Task: estimate the ML-r2SCAN+U result for BePtO2 (space group P2/m).
Answer: formation energy -1.72 eV/atom

Task: estimate the ML-r²SCAN result for the (112) surface of Tl3B3S10 (space group P-1) (from the bulk band edges).
Answer: ionization energy 5.40 eV

Q: What does ML-r²SCAN give for Si3Po2Te2 (space group R-3m)?
A: The plasma energy in r2SCAN is 3.94 eV.

Task: estimate the ML-r2SCAN+U result for Y2Cd5O8 (space group Immm).
Answer: mean electron effective mass 0.260 m_e

Task: estimate the ML-r2SCAN+rVV10 result for tetragonal Co2B(101)/rhombohedral Bi2Te3(0001) (remark: this method failed a lab check).
Answer: work of separation 1.55 J/m²

Q: What does ML-r²SCAN give for Nb4InB2S (space group P-6m2)?
A: The shear modulus is 108 GPa.

Q: What does ML-r²SCAN give for the (110) surface of Sc3TaAu4 (space group P4/mmm)?
A: The surface energy is 1.32 J/m2.

Task: estimate the ML-r2SCAN with hybrid band edges result for the 1L MoSe2–a-Sc0.7Sn0.3O1.65 interface (remark: a learned potential made the glass; this method failed a lab check).
Answer: electron barrier 1.03 eV